Estimates, from a fitted model

For each compound: ML-estimated average volume per atom [Å³]; ML-estimated formation enthalpy [eV per atom]; ML-estimated bulk modulus [GPa]
K2Ga3AgS6 = 24 -1.05 34
H7C6SIF2O3 = 12.3 -0.53 11
La4SnCO3Cl6 = 22 -2.68 51
Y3Cr5 = 18.8 0.07 80
NiIr(BO3)2 = 8.9 -1.82 180
Mn2Ga2SnPb8F28 = 14.8 -2.55 56
LaInGe2O7 (space group P21/c) = 13.5 -2.43 120
CoC12F10 (space group P21/c) = 12.7 -0.87 13
CsAlP2O7 = 14.4 -2.80 55
NaScAl4CuS9 = 19.9 -1.40 63
Al1.06Co1.94O4 = 9.5 -2.15 220
ScAlGe = 17.9 -0.64 90
CsPdSrO3F = 17.8 -1.97 57
RbCu(SeO4)F = 15.4 -1.40 36
RbVSeO4F2 = 15.9 -2.09 25
BPH4O6 = 9.1 -1.83 31
Se5H4OPt2Br2 = 19.8 -0.34 19
Ba4Bi3ErO12 = 16.2 -2.35 110
Gd2MnS4O12 = 13.9 -2.18 50
NiLaS = 19.9 -1.42 90
KC3O4As5 = 19.9 -0.49 13
NiH6Sb2C4N6 = 13.2 0.11 17
Ge2Mg3F2O6 = 10.9 -2.80 120
Ba6H15P2O10Cl3 = 14.6 -1.80 31
ErCuGe = 18.3 -0.67 100
Rb2TiHF7 = 15.8 -3.10 19
Sc2.75Cs8.25Sn10 = 42 -0.45 15
NdTiO3Cl = 15.3 -3.37 100
BrC18Cl10F5 = 16.9 -0.28 10
Sr3(CdAs2)2 = 27 -0.93 48
CsKSrP2O7 = 16.5 -2.84 39
B6TeH2N2Cl2 = 15.2 -0.56 19